# A fitted model's guesses for possibly hypothetical materials

* Ca8In3Sb3 [R-3m]: ML-HSE06 predicted band gap 0.00 eV
* Y2ScCu2 [P4/mbm]: ML-HSE06 predicted band gap 0.00 eV
* Ca2NiZn4Si3 [P-4m2]: ML-HSE06 predicted band gap 0.00 eV
* trigonal Nd$_{2}$Cd$_{6}$S$_{9}$ [#157]: ML-HSE06+D3 (remark: 4f levels left out) predicted band gap 2.58 eV
* orthorhombic ClSF$_{3}$ [#19]: ML-HSE06 predicted band gap 4.96 eV
* CsNi2P2 [C2/m]: ML-HSE06 predicted band gap 0.00 eV
* triclinic Na$_{6}$(XeO$_{6}$)(O$_{2}$) [#2]: ML-HSE06 predicted band gap 2.42 eV
* monoclinic Li$_{6}$N$_{3}$Br$_{2}$ [#14]: ML-HSE06 predicted band gap 1.24 eV